# Output of a DFT surrogate for real and hypothetical materials (not first-principles results)

According to ML-r²SCAN, a-W₁₂Si₇₅B₉C₄ (at.%) (remark: a learned potential made the glass) has a mean coordination of 7.0.

According to ML-r2SCAN+rVV10, a-Si₄₈Sb₆Se₄₆ (at.%) (remark: a learned potential made the glass) has a mean coordination of 3.0.

At the ML-r2SCAN+rVV10 level, a-In₁₅Ga₁₀Ge₁₆Se₅₉ (at.%) (remark: a learned potential made the glass) shows a mean coordination of 3.2.

At the ML-r2SCAN+rVV10 level, a-C₄₁H₅₉ (mass density 2.296 g cm⁻³) (remark: a learned potential made the glass; the potential biases the coordination) shows a mean coordination of 4.0.

According to ML-r2SCAN+rVV10, a-Cu₂₈As₃₉Se₃₃ (at.%) (remark: a learned potential made the glass) has a mean coordination of 3.9.

According to ML-r2SCAN+rVV10, a-Ge₂₁P₁₆Te₄₉Se₁₄ (at.%) (remark: a learned potential made the glass) has a mean coordination of 2.6.

At the ML-r²SCAN level, W₅₆Zr₄₄ amorphous alloy (at.%) (remark: a learned potential made the glass) shows a mean coordination of 12.7.

According to ML-r2SCAN+rVV10, a-W₅₆Si₄₄ (at.%, mass density 2.311 g cm⁻³) (remark: a learned potential made the glass; the potential biases the coordination) has a mean coordination of 7.5.